According to ML-r2SCAN on a learned potential's paths, Cu interstitial migration in cubic Cu2TiGa (Fm-3m) (path: the easiest) has an activation energy for migration of 0.01 eV.
At the ML-r2SCAN on a learned potential's paths level, O vacancy migration in monoclinic SrV2O6 (C2/m) (ion charge: -2, path: the easiest) shows an activation energy for migration of 0.33 eV.
At the ML-r2SCAN+rVV10 on a learned potential's paths level, Au vacancy migration in orthorhombic BaAlAuTe3 (Cmcm) (ion charge: 1, path: the easiest) shows an activation energy for migration of 0.83 eV.
At the ML-r2SCAN on a learned potential's paths level, S migration by the interstitial mechanism in Cu3AuS2 (R-3m) (path: the easiest) shows an activation energy for migration of 0.61 eV.
According to ML-r2SCAN on a learned potential's paths, Ca vacancy migration in monoclinic Ca3MoO6 (P21/c) (ion charge: 2, path: the easiest) has an activation energy for migration of 0.96 eV.
At the ML-HSE06 on a learned potential's paths level, Ba interstitial migration in tetragonal Ba4HfSi3O12 (I4mm) (ion charge: 2, path: the easiest) shows an activation energy for migration of 0.48 eV.
At the ML-r2SCAN on a learned potential's paths level, B vacancy migration in cubic SnB7 (P-43m) (path: the easiest) shows an activation energy for migration of 1.52 eV.
According to ML-HSE06 on a learned potential's paths, Ag migration by the interstitial mechanism in Ba2Ag2CaO2Se2 (I4/mmm) (charge: 1, path: the easiest) has an activation energy for migration of 0.01 eV.
At the ML-r2SCAN on a learned potential's paths level, La vacancy migration in orthorhombic La4C5 (Pbam) (path: the easiest) shows an activation energy for migration of 1.22 eV.
According to ML-r2SCAN on a learned potential's paths, Al migration by the interstitial mechanism in Dy6Rh7Al16 (Fm-3m) (path: the easiest) has an activation energy for migration of 1.83 eV.
According to ML-r2SCAN on a learned potential's paths, Rh vacancy migration in hexagonal FeRh7 (P-6m2) (path: the easiest) has an activation energy for migration of 1.65 eV.
According to ML-r2SCAN+U on a learned potential's paths, Ag interstitial migration in monoclinic Ag3NiNbO5 (P21) (ion charge: 3, path: the easiest) has an activation energy for migration of 0.12 eV.